A fitted model's guesses for materials that may not exist (not calculations).

Calculations on the AgTaO₃/LaGaₓSc₁₋ₓO₃ (x = 0.5) interface, coherently strained to (001)-oriented KSbO₃ with an ML model of a dielectric-dependent hybrid + SOC (remark: this method failed a lab check) yield a barrier height for electrons going from AgTaO₃ to LaGa₀.₅Sc₀.₅O₃ of 2.63 eV.
Calculations on RaZn₃O₄ [Pm3̄m] with ML-HSE yield an electronic part of the relative permittivity (ε_el) of 4.50.
With an ML model of a dielectric-dependent hybrid + SOC, we obtain for the AgₓNa₁₋ₓTaO₃ (x = 0.5)/BaₓPb₁₋ₓHfO₃ (x = 0.5) interface, coherently strained to (001)-oriented PrScO₃ (remark: this method failed a lab check) a barrier height for holes going from Ag₀.₅Na₀.₅TaO₃ to Ba₀.₅Pb₀.₅HfO₃ of -0.21 eV.
With ML-r²SCAN, we obtain for Ac₂Cu₂O₅ [C2] (calculated at 300 K) a lattice thermal conductivity κ_l in the absence of isotopic disorder of 3.3 W/mK.
With ML-r2SCAN+rVV10, we obtain for Li₂Sc₃Pa₂Bi₉S₂₄ [P4/mmm] a formation energy per atom of -1.05 eV per atom.
Calculations on KSrMgH₅ [Cmcm] with ML-r²SCAN yield an electron effective mass m* of 0.61 m₀.
With ML-r2SCAN+U, we obtain for CdSc₄O₈ [P1̄] an electron effective mass m* of 2.15 m₀.
With ML-HSE06 + SOC, we obtain for In0.25Al0.1875Ga0.5625As/Al0.625Ga0.375As0.25Sb0.75 on AlAs0.25Sb0.75(001) (remark: this method failed a lab check) a barrier height for electrons going from In₀.₂₅Al₀.₁₈₇₅Ga₀.₅₆₂₅As to Al₀.₆₂₅Ga₀.₃₇₅As₀.₂₅Sb₀.₇₅ of 0.95 eV.